AgPt$_{4}$Ba$_{2}$Si$_{3}$ [P$\bar{4}$m2] | ML-DFT (r2SCAN) | σ$_{abs}$/V for a small spherical nanoparticle in water at λ = 400–700 nm 24.0 μm²/μm³